Within ML-r2SCAN, cubic MnCoRuGe [F-43m, cubic] is found to have an imaginary part of the dielectric constant due to interband transitions at 1 eV of 21.0. Within ML-r2SCAN, Sr2Cu2NiO2S2 [I4/mmm] is found to have a vibrational free energy at 50 K of 37.0 meV per atom. Within ML-r2SCAN, Pr3Ca2 [P4/mbm] is found to have a min. plasma freq. of 1.74 eV. orthorhombic AgCaPO4 [Cmcm, orthorhombic] was studied in ML-r2SCAN, where its predicted dE_g^dir/d ln V equals -2.14 eV.